{"formula": "a-TiO₂-SrO (49 mol% SrO, balance TiO₂)", "xc": "ML-r²SCAN+rVV10", "remark": "a learned potential made the glass", "Young's modulus [GPa]": 74}